SrScZrN3 [I4mm] by ML-DFT (r2SCAN) → optical permittivity ε_opt 7.59
NaLiThS3 [P21/m] by ML-DFT (r2SCAN) → optical permittivity ε_opt 4.63